Machine-learning estimates, not calculations

compound  symmetry  system  functional  remark  result
diamond cubic Si  Fd-3m, cubic  chromium interstitial next to a substitutional palladium dopant (Cr<sub>i</sub>–Pd<sub>Si</sub>)  ML-HSE  shallow levels aren't counted  ε(+1/0) − E<sub>v</sub> 0.36 eV
cubic GaAs  -  iron interstitial next to a substitutional silicon impurity at the gallium site (Fe<sub>i</sub>–Si<sub>Ga</sub>)  ML-predicted HSE  shallow levels aren't counted  E<sub>c</sub> − ε(+2/+1) 0.98 eV
wurtzite BeO  -  vanadium interstitial next to a substitutional niobium impurity at the beryllium site  ML-HSE  -  binding energy (energy cost of separating the pair) for (Nb<sub>Be</sub>–vanadium<sub>i</sub>)<sup>×</sup> formed from Nb<sub>Be</sub><sup>×</sup> + vanadium<sub>i</sub><sup>×</sup> 2.72 eV
cubic ZnSe  -  substitutional titanium impurity at the zinc site next to a substitutional rhenium impurity at the zinc site (TiZn–ReZn)  ML-HSE  -  binding energy (energy cost of separating the pair) for (Re<sub>Zn</sub>–Ti<sub>Zn</sub>)<sup>×</sup> formed from Re<sub>Zn</sub><sup>×</sup> + Ti<sub>Zn</sub><sup>×</sup> 0.3 eV